Neural-network predictions (not calculations).

We ran ML-r²SCAN shifted to the HSE06 gap on Cs3YTi2O7 (space group C2/c) and found that its energy at which direct absorption first reaches 1 per micrometre is 5.55 eV.